1. In0.5Ga0.5As0.9375Sb0.0625/In0.5625Ga0.4375As on InP(001): ML-HSE06 with spin–orbit coupling predicted second layer's gap 0.598 eV
2. YSI (space group Pnma): ML-r2SCAN+rVV10 shifted to the HSE06 gap birefringence at 589 nm 0.092
3. La5RhZn4 (space group P4/mmm): ML-r2SCAN meta-GGA states at the Fermi level 0.86 per eV per atom
4. Y₅Si₂Sb (space group I4/mcm): ML-r2SCAN meta-GGA transverse sound speed 2.73 km/s
5. Ho₃VS₆ (space group R3̄): ML-r2SCAN+U (remark: 4f moments left out) magnetisation 0.095 T
6. YScGe₂ (space group Amm2): ML-r2SCAN meta-GGA lowest plasmon 15.4 eV
7. SrAl₄Ag₃Bi₃O₁₃ (space group P2₁/m), oxygen vacancy (V_{O}), in the growth that favours it most: ML-r2SCAN with HSE06 band edges (remark: further charges may be stable) formation energy with Fermi level at valence band top (charge 0) 2.96 eV
8. MnAuZn6 (space group Pmm2): ML-r2SCAN meta-GGA reflectance (633 nm) 63.5 %
9. Sc₃Cu₆Ga₂ (space group Im3̄m): ML-r2SCAN meta-GGA elastic constant (C12) 82 GPa
10. NdCoSn3 (space group P-3): ML-r2SCAN meta-GGA hydrostatic bulk modulus 76 GPa
11. Ni₇Mg₄Au (space group P1̄): ML-r2SCAN meta-GGA highest plasma frequency 3.76 eV
12. Pd₅Ru₆In (space group Immm): ML-r2SCAN meta-GGA net moment 0.001 μB/atom
13. Sn₂WSe₅ (space group P1): ML-r2SCAN+rVV10 and r2SCAN strongest infrared line 206 cm-1
14. a-Sr₀.₄₅Si₀.₄₂Ca₀.₁₃O₀.₅₈N₀.₅₆: ML-r2SCAN with HSE06's shift (remark: a learned potential made the glass; this method failed a lab check) refractive index at 633 nm 1.922
15. Pt₅NiMo₆ (space group Cmmm): ML-r2SCAN meta-GGA density 14.9 g/cm³
16. Hf2TiTe4 (space group C2/m): ML-r2SCAN+rVV10 resistivity times mean free path 44.7 ×10⁻¹⁶ Ω m²